Q: What does ML-r²SCAN give for the HfO₂/RuBi interface (remark: a learned potential made the glass)?
A: The work of separation with slabs frozen at the interface geometry is 0.09 J m-2.

Q: What does ML-r²SCAN give for the SiO₂/Re interface (remark: a learned potential made the glass)?
A: The work of separation with slabs frozen at the interface geometry is 1.35 J m-2.

Task: estimate the ML-r²SCAN result for LaZr on amorphous HfO2 (remark: a learned potential made the glass).
Answer: work of separation with slabs frozen at the interface geometry 3.02 J m-2

Task: estimate the ML-r²SCAN result for the ZrO₂/crystalline W₃Ta interface (remark: a learned potential made the glass).
Answer: work of separation with slabs frozen at the interface geometry 3.49 J m-2

Q: What does ML-r²SCAN give for the HfO₂/Ru₃Lu interface, interfacial oxygen 4.5 nm⁻² (remark: a learned potential made the glass)?
A: The work of separation with slabs frozen at the interface geometry is 3.74 J m-2.

Q: What does ML-r²SCAN give for the HfO₂/AlAu interface (remark: a learned potential made the glass)?
A: The work of separation with slabs frozen at the interface geometry is 2.03 J m-2.

Task: estimate the ML-r²SCAN result for Rh3Zr on amorphous Al2O3 (remark: a learned potential made the glass).
Answer: work of separation with slabs frozen at the interface geometry 2.07 J m-2

Task: estimate the ML-r²SCAN result for the SiO₂/Bi₃Pb interface (remark: a learned potential made the glass).
Answer: work of separation with slabs frozen at the interface geometry 0.07 J m-2

Task: estimate the ML-r²SCAN result for the Al₂O₃/BiGa interface (remark: a learned potential made the glass).
Answer: work of separation with slabs frozen at the interface geometry 0.43 J m-2

Task: estimate the ML-r²SCAN result for the Al₂O₃/Hf₃Ru interface, interfacial oxygen 7 nm⁻² (remark: a learned potential made the glass).
Answer: work of separation with slabs frozen at the interface geometry 2.94 J m-2

Q: What does ML-r²SCAN give for the SiO₂/Re₃Pd interface (remark: a learned potential made the glass)?
A: The work of separation with slabs frozen at the interface geometry is 0.71 J m-2.

Q: What does ML-r²SCAN give for the Al₂O₃/largely disordered AlBa interface, interfacial oxygen 2 nm⁻² (remark: a learned potential made the glass)?
A: The work of separation with slabs frozen at the interface geometry is 2.21 J m-2.